Estimates, from a fitted model

Columns: ML-estimated static dielectric constant ε_s; ML-estimated highest optical phonon frequency [wavenumbers]
GdTiNbO6 | 31.4 855
Ba2CaSO6 | 13.8 954
CuSiF6 | 4.69 817
Tb2MnZnO6 | 18.7 654
Sr0.92S0.4O0.6 | 11.7 347
Na2Te2O7 | 10.5 838
Sm3.9La0.1Au2O9 | 15.5 627
Ca0.93Fe0.07O | 13.2 419
Ca16Fe4Sb3N3O13 | 15.5 715
Mn2Sn7Se2O7 | 21.6 536
W0.9Mo0.1O3 | 71 1051
Nd4Ba3Se9 | 17.1 199
SrB2P2H6O12 | 6.0 2772
Be0.39Mg0.61O | 9.2 823
Ba1.92Nd0.04Ce0.04MgGe1.92Si0.08O7 | 8.8 899
TlSr2EuBa2O7 | 19.5 575